These calculated values have been blurred a little, so none is exact

Within approximate HSE06, Al occupying one Si site as a nearest neighbour of C at an interstitial site in silicon (remark: Al_Si–C_i can rearrange into a lower defect) is found to have a binding energy evaluated at mid-gap of 0.67 eV. Substitutional germanium on the gallium sublattice next to tin replacing a gallium atom in β-Ga2O3 was studied in approximate HSE06, where its E_B (neutral) equals -0.84 eV. The C-on-O substitution with the V_O defect as its nearest neighbour in monoclinic ZrO2 was studied in approximate HSE06, where its binding energy (attraction positive) for C_O(-2) + v_O(+2) → C_O–v_O(0) equals 1.6 eV. Within approximate HSE06, Si at a site normally held by Hf with Sr at a site normally held by Hf as its nearest neighbour in monoclinic HfO2 (remark: the host may rearrange around Si_Hf–Sr_Hf(0); the host may rearrange around Sr_Hf(0)) is found to have a binding energy of the neutral pair of 1.5 eV. Within approximate HSE06, a complex of Cl substituting for C and substitutional P on the C sublattice in 4H-SiC is found to have a binding energy (attraction positive) for Cl_C(+2) + P_C(+1) → Cl_C–P_C(+3) of -0.72 eV. A complex of the Cd-on-Ga substitution and the Te_P substitutional defect at nearest-neighbour separation in zinc-blende GaP was studied in approximate HSE06, where its neutral complex dissociation energy equals 2.79 eV. Mg on B's site next to N on B's site in h-BN was studied in approximate HSE06 (remark: N_B(+2) may not be converged), where its equilibrium binding energy at the valence band's top equals 1.71 eV. As on N's site next to In on Ga's site in wurtzite GaN was studied in approximate HSE06, where its binding energy (positive if they attract) (between neutral defects) equals -0.62 eV. Within approximate HSE06, lanthanum substituting for zirconium paired with a N_O substitution in zircon (ZrSiO4) is found to have a binding energy (positive if they attract) (Fermi level at the host's own trapped electron's level) of -0.71 eV. Ga on the Sb sublattice with Ga on the Sb sublattice as its nearest neighbour in zinc-blende GaSb (F-43m) was studied in approximate HSE06 (remark: Ga_Sb(0) may not be converged), where its binding energy (positive if they attract) (between neutral defects) equals -0.09 eV. Within approximate HSE06, Ga on Mg's site next to a vacancy of O in rock-salt MgO is found to have a binding energy of the neutral pair of 1.25 eV. Within approximate HSE06, a complex of N at an interstitial site and Ga on the Al sublattice at nearest-neighbour separation in wurtzite AlN (P63mc) is found to have a binding energy for Ga_Al(0) + N_i(+3) → Ga_Al–N_i(+3) of 0.65 eV. Cl on S's site next to O on S's site in bulk 2H-MoS2 was studied in approximate HSE06, where its charge-conserving binding energy for Cl_S(0) + O_S(0) → Cl_S–O_S(0) equals -0.14 eV. Within approximate HSE06, Al on Zn's site next to Cl on Te's site in ZnTe (F-43m) (remark: Al_Zn–Cl_Te(-2) can rearrange into a lower defect; the host may rearrange around Al_Zn–Cl_Te(-2); Al_Zn–Cl_Te can rearrange into a lower defect; the host may rearrange around Cl_Te(-1)) is found to have a binding energy (positive if they attract) (Al_Zn(+1) + Cl_Te(-1) + 2 e⁻ → Al_Zn–Cl_Te(-2)) of 0.76 eV.